README: all listed values are machine-learned estimates of what the stated method would give and should not be cited as calculations or measurements. Some random noise has been added.

Estimated work of separation after relaxation for the Al₃Sc (111)/rock salt-type TaN (001) junction incorporating 0.55 ML of H (remark: this method has passed no lab check, and failed one on pairs that react) (surrogate r2SCAN+rVV10): about 1.7 J/m2.
Entry for a complex of S in an interstitial position and substitutional Al in Si: surrogate HSE06 pairing energy (energy cost of separating the pair) for neutral pair from neutral constituents = 0.8 eV.
Property: impurity-modified work of separation; system: BeO (11-20) coated with Os (0001), with 8.6 Cl atoms per square nanometre at the boundary (remark: this method failed a lab check: a work of adhesion's change between two substrates); surrogate r2SCAN+rVV10 value: 0.5 J/m2.
The predicted segregation energy per dopant atom for the Rh₂Ge/Si (001) interface with a single Sc interstitial (remark: an idealized interface), using surrogate r2SCAN, is -2.8 eV.
Within surrogate HSE06, the binding energy Eb for neutral pair from neutral constituents (energy cost of separating the pair) for Hf at the Si position next to N in an interstitial position (Hf_Si–N_i) in zinc-blende SiGe (F-43m, chemically ordered alloy) comes to 1.7 eV.
Surrogate HSE06 E_bind for neutral defects (energy cost of separating the pair) for Ta at the Si position neighboring Cl at an interstitial site in hafnon (HfSiO₄): 6.17 eV.
Based on surrogate r2SCAN, the relaxed separation work for Sn (100) deposited over 5.9 atoms/nm² of S on OsB₂ (210) (remark: not checked against measurements) is estimated at 0.63 J/m2.
As for the complex formed by an interstitial Zn atom and substitutional Sn on the Si site in zinc-blende SiGe (No. 216, ordered arrangement of the alloy atoms), the binding energy (> 0 is attractive) for neutral defects with surrogate HSE06 comes out at 0.1 eV.
As for the Hf₃Si₂/Si (111) heterointerface hosting Mg at a site normally held by Si (remark: an idealized interface), the segregation energy (final minus initial energy as the dopant leaves the semiconductor interior for the best interface site) with surrogate r2SCAN comes out at -2.8 eV.
Estimated bulk-to-interface segregation energy for the Sc_i defect at the interface of WGe₂ (MoSi2 type) on Ge (111) (remark: an idealized interface) (surrogate r2SCAN): about -1.73 eV.
The surrogate HSE06 result for the incremental binding energy (separate cluster and interstitial minus the combined complex, all neutral) of a vacancy whose nearest neighbours include two Sb in Si after capturing an interstitial Cl atom is 3.66 eV.
Surrogate HSE06 puts the binding energy of the complex (positive = bound) for neutral defects for Fe on B's site next to Mg on B's site in h-BN (P63/mmc) at about 0.8 eV.
For a system consisting of the PSb3V complex in Ge (germanium) (remark: all defects neutral), the surrogate HSE06 overall binding energy is 6.2 eV.
The surrogate r2SCAN value of the bulk-to-interface transfer energy (dopant energy at the best interface site minus that in the semiconductor) for an extra H atom between lattice sites located at the Si (001)/NiAs₂ (relaxed from COD 9012572) boundary (remark: an idealized interface) is -1.1 eV.
For a system consisting of the complex formed when W at an interstitial site joins a vacant site bordered by four Se in substitutional positions in diamond-cubic germanium (Fd$\bar{3}$m), the surrogate HSE06 interstitial binding energy (relative to the existing neutral cluster and a distant neutral interstitial, positive if bound) is 1.84 eV.
System: a vacancy decorated with four S on adjacent substitutional sites in diamond-cubic Ge with one Cl atom in an interstitial position attached; functional: surrogate HSE06; interstitial detachment energy (cost of moving the added interstitial far from the cluster, all species neutral): 2.4 eV.
In surrogate r2SCAN, the interfacial segregation energy (energy at the preferred interface site, taking the semiconductor interior as zero) associated with Bi on a host lattice site at an interface site in the RhGa/SiGe (110) stack (remark: an idealized interface) is -0.83 eV.
The surrogate HSE06 number for the binding energy (positive if they attract) (between neutral defects) of Fe on Ge's site next to La on Ge's site in diamond-cubic Ge (Fd-3m) is 1.7 eV.
